# A fitted model's guesses for materials that may not exist (not first-principles results)

Al3V2Zn4Mo3As4O26 [P21/m] / ML-r²SCAN+U and HSE06 / static εr: 11